Note: every value here is a machine-learned estimate of the named method's result; none was calculated or measured. Some random noise has been added.

Our ML-predicted HSE06 estimate of the binding energy E_b for neutral defects (positive means attraction) for As incorporated on the Ga sublattice complexed with As incorporated on the Ga sublattice in GaP is 0.7 eV.
ML-predicted HSE06 predicts the binding energy Eb (positive means attraction) for neutral pair from neutral constituents for S on As's site next to interstitial B in zinc-blende GaAs (F-43m) to be 1.53 eV.
Turning to Zn-site Na adjacent to Zn-site As in wurtzite zinc oxide, the ML-predicted HSE06 pair binding energy (neutral defects, energy released on pairing) amounts to 2.7 eV.
[ML-predicted HSE06] The binding energy (positive if they attract) (between neutral defects) for a Fe interstitial adjacent to a Ni-for-La substitution in A-La2O3 is 2.6 eV.
According to ML-predicted HSE06, the association energy for neutral defects (positive if bound) for a pair made of a tungsten vacancy defect and an interstitial palladium atom in 2H-WS₂ equals 3.2 eV.
At the ML-predicted HSE06 level, the binding energy (positive if they attract) (between neutral defects) for a tellurium vacancy adjacent to substitutional tantalum on the zinc site (V(Te)–Ta(Zn)) in zinc telluride (ZnTe) (F-43m, #216) is 0.73 eV.
Question: For interstitial Al next to interstitial N in HfO2 (Pca21), what is the binding energy (positive if they attract) (between neutral defects) in ML-predicted HSE06? Answer: 4.4 eV.
Based on ML-predicted HSE06, the association energy (neutral pair from neutral constituents, > 0 is attractive) for Pt$_\text{i}$–Bi$_\text{O}$ in alpha-aluminum(III) oxide (R-3c) is estimated at about 5.6 eV.
In the ML-predicted HSE06 description of the V_Zn–Bi_Zn pair in wurtzite ZnO, the binding energy (positive if they attract) (between neutral defects) is about 2.8 eV.
With exchange and correlation described by ML-predicted HSE06, the complex binding energy (neutral defects, positive = bound) for the silver–silicon complex (Ag_i–Si_Ge) in quartz-type GeO2 is about 1.1 eV.
The ML-predicted HSE06 association energy (neutral pair from neutral constituents, positive means attraction) for the bismuth-cobalt pair (Bi_{Ge}–Co_{Ge}) in α-quartz germanium dioxide is about 4.6 eV.
Entry for S on Se's site next to interstitial Hf in zinc-blende ZnSe (F-43m): ML-predicted HSE06 binding energy (positive if they attract) (between neutral defects) = 0.49 eV.
Note that the ML-predicted HSE06 E$_{b}$ for neutral pair from neutral constituents (> 0 is attractive) for Bi on N's site next to interstitial Pt in beta-Si3N4 (P63/m) is about 2.0 eV.
The predicted binding energy (positive if they attract) (between neutral defects) for a Fe–Li defect pair (Fe_Sc–Li_i) in cubic scandium oxide (Ia-3, #206), using ML-predicted HSE06, is 1.4 eV.
For Co on Sr's site next to interstitial Ta in tetragonal SrTiO3 (I4/mcm), the ML-predicted HSE06 binding energy Eb for neutral pair from neutral constituents (energy cost of separating the pair) is 5.3 eV.
